Estimated by a model fitted to DFT

According to ML-estimated r²SCAN+rVV10, TaNi3(100) on a ZrC(100) substrate has an interface separation energy of 3.1 J m⁻².

At the ML-estimated r²SCAN+rVV10 level, HgIn(01-12) on a HfH2(101) substrate shows an interface separation energy of 1.5 J m⁻².

At the ML-estimated r²SCAN+rVV10 level, RuAl(100) on a tetragonal GeO2(100) substrate (remark: this method failed a lab check: work of separation) shows an interface separation energy of 3 J m⁻².

At the ML-estimated r²SCAN+rVV10 level, TiB2(0001) on an InSb(111)A substrate (remark: this method failed a lab check: work of separation) shows an interface separation energy of 3 J m⁻².

At the ML-estimated r²SCAN+rVV10 level, Ta5Ge3(101) on a Pd2B(101) substrate shows an interface separation energy of 3.9 J m⁻².

According to ML-estimated r²SCAN+rVV10, a Rh(111)/TiSi2(111) (C54 structure) stack (remark: this method has passed no lab check, and failed one on pairs that react) has a work of interfacial separation per unit area of 4.5 J m⁻².

According to ML-estimated r²SCAN+rVV10, Pmmn Cu3Al(001) on I222 Ag2BaSnS4(001) (remark: this method failed a lab check: work of separation) has an interface separation energy of 0.9 J m⁻².

At the ML-estimated r²SCAN+rVV10 level, ZrPtGe(001) on a Bi(0001) substrate shows an interface separation energy of 1.2 J m⁻².

At the ML-estimated r²SCAN+rVV10 level, Y3Ge5(010) on an YPO4(100) substrate (remark: this method failed a lab check: work of separation) shows an interface separation energy of 0.9 J m⁻².

At the ML-estimated r²SCAN+rVV10 level, Os(0001) on a HfMo2(110) substrate shows an interface separation energy of 5.6 J m⁻².

According to ML-estimated r²SCAN+rVV10, AlB2(0001) on a CoCr2O4(111) substrate (remark: this method failed a lab check: work of separation) has an interface separation energy of 2.4 J m⁻².

According to ML-estimated r²SCAN+rVV10, P42/mnm IrO2(100) on P63/mmc LiO(10-10) (remark: this method failed a lab check: work of separation) has an interface separation energy of 1 J m⁻².